Compound  Space group  Method  Result
MnRh2Te2Se2  C2/m  ML-DFT-r2SCAN  shear-wave speed c<sub>s</sub> 2.12 km/s
trigonal TaCr<sub>2</sub>GaSeO<sub>10</sub>  P-31c  ML-r2SCAN+U  CB1–CB2 separation within the CBM spin channel 0.09 eV
orthorhombic BaNi<sub>4</sub>Se<sub>8</sub>  Pmmn  ML-r2SCAN+rVV10  elastic tensor component C<sub>33</sub> 80 GPa
rhombohedral ZnAg<sub>4</sub>  R-3m  ML-DFT-r2SCAN  N(E<sub>F</sub>) including spin-orbit coupling 0.267 per eV per atom